A fitted model's guesses for known or invented materials (not simulated directly).

We ran ML-DFT (r2SCAN) on the (310) surface of Ti3InC [Pm-3m] and found that its surface formation energy is 2.4 J/m^2.